Predictions of a model fitted to DFT for materials that may not exist (not simulated directly):

ML-HSE06 with spin–orbit coupling run on GaAs0.9375P0.0625/In0.125Ga0.875P on GaAs(001) (remark: this method failed a lab check) finished: electron barrier from GaAs0.9375P0.0625 into In0.125Ga0.875P = 0.11 eV